formula; symmetry; case; method; remark; result
AcMn2Si2; I4/mmm; (001) face; ML-DFT (r2SCAN); -; work function φ 2.1 eV
CuMg2InS4; I-42m; Sn-for-In substitution; ML-r2SCAN+rVV10 with HSE06 band edges; further charges may be stable; trap level Et − Ev (+1/0) 1.7 eV
BaCaSnO4; Cmcm; -; ML-hybrid DFT (HSE06); -; high-frequency dielectric constant 3.6
Bi2B8O15; P-1; (100) surface; ML-DFT (r2SCAN); -; γ_surf 0.4 J m⁻²
cesium metaphosphate (CsPO3); I4/m; -; ML-DFT (r2SCAN); -; average linear thermal expansion coefficient at 300 K 24 ×10⁻⁶ K⁻¹
Ta6Mo5Co; Immm; Mo and Ta on each other's sites, charge: 0; ML-DFT (r2SCAN); -; E_f (close antisite pair) 0.0 eV
ordered Mg0.2Cd0.8O; I4/m; -; ML-hybrid DFT (HSE06); without LO-TO splitting; maximum zone-center phonon frequency (no LO-TO splitting) 474 cm-1
AgMg(110)–Nb2C(0001) interface; -; -; ML-r2SCAN+rVV10; this method failed a lab check; interfacial work of separation 3.1 J m⁻²
amorphous As24Sb26Te32O18; -; -; an ML model of a learned potential; -; density 5.4 g cm⁻³
ScRh; Pm-3m; interchange of one Rh atom and one Sc atom, charge: 0; ML-DFT (r2SCAN); -; E_f (close antisite pair) 4.1 eV
C10H20N2NiS4; P2_1/c; (11-1) face; ML-DFT (r2SCAN); -; γ_surf 0.1 J m⁻²
NaCuPO4; Pna2_1; -; ML-r2SCAN+U and HSE06; -; static relative permittivity 6.4